Values estimated by a neural network for materials that may not exist.

When alumina covered by crystalline cobalt mononitride is calculated with ML-DFT-r2SCAN (remark: a learned potential made the glass), the work of separation W_sep without relaxation is 1.26 J/m². We ran ML-DFT-r2SCAN on alumina covered by crystalline Mo3WN4 (remark: a learned potential made the glass) and found that its work of separation W_sep without relaxation is 1.68 J/m².